Estimated by a model fitted to DFT

The Te_C-H_i pair in C (space group Fd-3m) was studied in ML-estimated HSE06 (remark: shallow levels aren't counted), where its +1/0 level, VBM-referenced equals 4.4 eV. Within ML-HSE06, S on the O sublattice in the first coordination shell of substitutional In on the O site in InGaZnO4 (space group P2/m) (an ordered alloy) is found to have a fixed-charge binding energy (q = +3) of 0.8 eV. Within estimated HSE06, the 1NN complex of Zr at a site normally held by Hf with Br at a site normally held by O in monoclinic HfO2 is found to have a binding energy (Fermi level at the conduction band's bottom) of 0.35 eV. S substituting for O adjacent to substitutional Ge on the Hf site in HfZrO4 (space group Pc) (an ordered alloy) was studied in estimated HSE06, where its energy gain upon Ge_Hf(0) + S_O(+6) → Ge_Hf–S_O(+6) equals 1.98 eV. Within estimated HSE06, C on Zn's site next to Sc on Zn's site in wurtzite ZnO (space group P63mc) is found to have a binding energy (positive if they attract) (between neutral defects) of 0.57 eV. The Br_N-C_N complex in hexagonal GaN was studied in ML-HSE06, where its binding energy of the complex formed via Br_N(+2) + C_N(0) → Br_N–C_N(+2) equals 0.3 eV. Ga on the Mg site next to a Ni atom at an interstitial site in rock-salt MgO was studied in ML-estimated HSE06 (remark: shallow levels aren't counted), where its +2/+1 level, VBM-referenced equals 3.47 eV. A gallium vacancy next to a Cu_i interstitial in zinc-blende GaSb was studied in ML-HSE06 (remark: shallow levels aren't counted), where its transition level above valence band (-1/-2) equals 0.16 eV. The nearest-neighbour configuration of Cl occupying one O site and an interstitial F atom in beta-Ga2O3 (space group C2/m) was studied in ML-HSE06, where its binding energy in the neutral charge state equals 3.68 eV. Si substituting for Y adjacent to Mo on the Y sublattice in bixbyite Y2O3 was studied in estimated HSE06, where its fixed-charge binding energy for Mo_Y(-2) + Si_Y(-1) → Mo_Y–Si_Y(-3) equals 0.63 eV. Within ML-HSE06, Y at a Sc site next to a vacancy on the O site in cubic Sc2O3 (space group Ia-3) (remark: shallow levels aren't counted) is found to have a transition level above valence band (+2/+1) of 3.41 eV. Within ML-estimated HSE06, lutetium migration by the vacancy mechanism in BeO (space group P63mc) (wurtzite, on Be's site, paired with a vacancy of Be, charge -1) is found to have a migration barrier of 2.46 eV. Within ML-estimated HSE06, the C_S-V_Zn complex in zinc-blende ZnS (space group F-43m) (remark: shallow levels aren't counted) is found to have a +1/0 thermodynamic level below the CBM of 2.59 eV. Within estimated HSE06, a complex of a single N atom replacing O and Cl at an interstitial site at nearest-neighbour separation in anatase TiO2 (space group I41/amd) is found to have a binding energy of the complex formed via N_O(-1) + Cl_i(-1) → N_O–Cl_i(-2) of 0.11 eV. The P_C-Cr_i pair in 4H-SiC was studied in estimated HSE06 (remark: shallow levels aren't counted), where its +3/+2 level, VBM-referenced equals 0.56 eV. Within surrogate HSE06, substitutional rhenium on the aluminum sublattice beside sodium substituting for aluminum in wurtzite AlN (space group P63mc) is found to have a binding energy (positive if they attract) (Na_Al(-1) + Re_Al(+2) → Na_Al–Re_Al(+1)) of 2.06 eV. Zirconium in place of one boron atom beside a beryllium atom occupying a boron site in h-BN was studied in surrogate HSE06, where its Fermi-level-dependent binding energy at the conduction band's bottom equals -0.28 eV. A nearest-neighbor pair of an extra, interstitial Be atom and Al substituting for Ge in diamond-cubic Ge (space group Fd-3m) was studied in ML-predicted HSE06, where its binding energy (attraction positive) for Al_Ge(-1) + Be_i(+2) → Al_Ge–Be_i(+1) equals 0.87 eV. C hopping via vacancies in Si2N2O (space group Cmc21) (orthorhombic, on N's site, paired with a vacancy of N, charge 0) was studied in ML-estimated r2SCAN, where its energy barrier for diffusion (excluding formation) equals 4.62 eV. Within surrogate HSE06, a complex of an interstitial F atom and one Cl atom in an interstitial position at nearest-neighbour separation in hexagonal La2O3 is found to have a stabilization energy of the pair in Cl_i(-1) + F_i(-1) → Cl_i–F_i(-2) of 0.3 eV. K on Si's site next to O on Si's site in diamond cubic Si (space group Fd-3m) was studied in estimated HSE06, where its binding energy (positive if they attract) (K_Si(0) + O_Si(+1) → K_Si–O_Si(+1)) equals 3.34 eV. Re_B with a neighbouring V_B [+1] in BAs (space group F-43m) (zinc-blende) was studied in surrogate r2SCAN, where its migration barrier equals 3.7 eV. Within estimated r2SCAN, the interstitial Ru atom in the +1 charge state in zinc-blende GaP is found to have a kinetic barrier to long-range diffusion of 0.85 eV. A nearest-neighbor pair of a vacancy on the Si site and an Au atom occupying a Si site in SiGe, ordered as zinc blende (the real alloy is random) was studied in surrogate HSE06, where its complex binding energy, Au_Si(-2) + v_Si(-1) → Au_Si–v_Si(-3) equals 0.24 eV.